crystal & symmetry & system & functional & change of the net moment by a vacancy [μB] \\
\hline
Ca2TiO4 & Pbam & neutral O vacancy & ML-r2SCAN meta-GGA & 0.019 \\